Output of a DFT surrogate for known or invented materials (not first-principles results):

Ba$_{2}$Cu$_{4}$SiWSe$_{2}$O$_{6}$ (space group Cm, No. 8) was studied in ML-DFT-r2SCAN, where its electronic dielectric constant equals 5.48.